Formula & Space group & Theory & Result \\
\hline
BiCdO2Cl & I4mm & ML-r²SCAN & high-frequency dielectric constant 4.81 \\
Ba3Si2O7 & P21/c & ML-HSE & high-frequency dielectric constant 2.90 \\
SrCeAl₃O₇ & Cmm2 & ML-r²SCAN & high-frequency dielectric constant 3.24 \\
SrSe & Fm3̄m & ML-HSE06, on the structure from r²SCAN & HSE06 electronic dielectric constant 4.61 \\
SrCa(CO₃)₂ & R3m & ML-r²SCAN & high-frequency dielectric constant 2.63 \\
Ce₃PoTe₂H₃ & P6̄m2 & ML-HSE & high-frequency dielectric constant 8.5 \\
Sr3Ti2O7 & Cmc21 & ML-HSEsol & high-frequency dielectric constant 4.49 \\
ZnBe2Te3 & P3m1 & ML-r²SCAN & electronic dielectric permittivity εel (r2SCAN meta-GGA) 7.18 \\
Y₃Cd₄Au₃SeO₁₂ & P2₁/c & ML-HSE & high-frequency dielectric constant 4.88 \\
Cu₄As₃Ir₂O₁₅ & P2₁ & ML-HSE & high-frequency dielectric constant 5.01 \\
Ca3N2 & C2/m & ML-r²SCAN & electronic dielectric permittivity εel (r2SCAN meta-GGA) 5.68 \\
Ba₂FeAsS₅ & Pccm & ML-PBEsol+U, on the structure from r²SCAN+rVV10 & high-frequency dielectric constant 6.73 \\
Sr₂Fe(OH)₆ & P2₁/c & ML-HSE & high-frequency dielectric constant 2.91 \\
NaBS₂ & I4̄2d & ML-HSE & high-frequency dielectric constant 4.63 \\
HfGeO₄ & I4₁md & ML-r²SCAN & high-frequency dielectric constant 4.41 \\
CsAgHfTe3 & Cmcm & ML-HSE & high-frequency dielectric constant 8.8 \\